ML estimates for real and hypothetical materials (not calculations):

Calculations on amorphous Ge10Sb27S14Te49 with ML-r2SCAN meta-GGA (remark: a learned potential made the glass) yield an ε(0) of 35.
Calculations on amorphous (HfO2)0.543(SiO2)0.37(La2O3)0.087 with ML-r2SCAN meta-GGA (remark: a learned potential made the glass) yield an ε(0) of 14.
With ML-r2SCAN meta-GGA, we obtain for amorphous Si32La27Al26Na15 oxide (remark: a learned potential made the glass) an ε(0) of 11.
With ML-r2SCAN meta-GGA, we obtain for amorphous Sn8Ge31Se61 (remark: a learned potential made the glass) an ε(0) of 15.